P3Pd2Sr3 (P-62m, hexagonal) by ML-r2SCAN => unscreened plasma frequency 3.10 eV